Estimated by a model fitted to DFT

When a vanadium interstitial complexed with a C-on-Al substitution in aluminium arsenide (AlAs) is calculated with ML-estimated HSE, the binding energy (Fermi level at the conduction band minimum, energy released on pairing) is 1.58 eV. We ran estimated HSE on a Pt substitutional complexed with a Pd substitutional in elemental silicon (Si) (remark: shallow levels aren't counted) and found that its (-2/-1) level's depth below the conduction band minimum is 0.09 eV. We ran surrogate HSE on a Cu interstitial complexed with the O vacancy in monoclinic hafnium(IV) oxide (No. 14) and found that its binding energy (V_O^{0} + Cu_i^{0} → (V_O-Cu_i)^{0}, energy released on pairing) is 1.71 eV. When a N interstitial complexed with a Zr-on-Ga substitution in β-gallium sesquioxide is calculated with surrogate HSE, the binding energy (Zr_Ga^{+1} + N_i^{0} → (Zr_Ga-N_i)^{+1}, energy released on pairing) is 0.18 eV. When interstitial C next to interstitial Na in diamond-cubic Ge (Fd-3m) is calculated with ML-HSE (remark: shallow levels aren't counted), the (0/+1) level relative to the valence band maximum is 0.41 eV. We ran ML-HSE on a Fe interstitial complexed with a Ta-on-Si substitution in zinc-blende Si0.5Ge0.5 (ordered arrangement of the alloy atoms) and found that its binding energy (Fermi level at the valence band maximum, energy released on pairing) is -0.03 eV. When an Y-on-Zr substitution complexed with a Ge-on-Zr substitution in monoclinic ordered Hf0.5Zr0.5O2 (No. 7) (ordered arrangement of the alloy atoms) is calculated with surrogate HSE, the binding energy (neutral defects, energy released on pairing) is 0.48 eV. When a Hf-on-Ga substitution complexed with a C-on-Ga substitution in gallium mononitride (GaN) is calculated with ML-predicted HSE, the binding energy (C_Ga^{+1} + Hf_Ga^{+1} → (C_Ga-Hf_Ga)^{+2}, energy released on pairing) is 0.04 eV. When a Se-on-C substitution complexed with a Ga-on-Si substitution in 4H-carborundum (No. 186) is calculated with estimated HSE, the binding energy (neutral defects, energy released on pairing) is 3.27 eV. We ran ML-predicted HSE on Cd on Sc's site next to interstitial Co in cubic Sc2O3 (Ia-3) (remark: shallow levels aren't counted) and found that its (-1/0) level's depth below the conduction band minimum is 0.72 eV. We ran ML-estimated r²SCAN on migration of the Re_Mg–V_Mg pair in magnesium monoxide (MgO) (neutral charge state) and found that its migration barrier is 3.25 eV. When migration of the Ca_Ti–V_Ti pair in anatase titanium(IV) oxide (No. 141) (6- charge state) is calculated with ML-r²SCAN, the migration barrier is 2.16 eV.